Machine-learning estimates, not calculations

Task: estimate the ML-predicted hybrid DFT (HSE06) result for the complex formed by a fluorine-on-oxygen substitution and a lutetium-on-silicon substitution (F_{O}–Lu_{Si}) in alpha-quartz SiO2.
Answer: pair binding energy (n-type limit, EF = Ec, positive = bound) 0.03 eV